Machine-learning estimates, not calculations

estimated HSE06 run on alpha-quartz SiO2 (P3221), C on O's site next to a vacancy of Si (remark: shallow levels aren't counted) finished: transition level above valence band (+2/+1) = 3.52 eV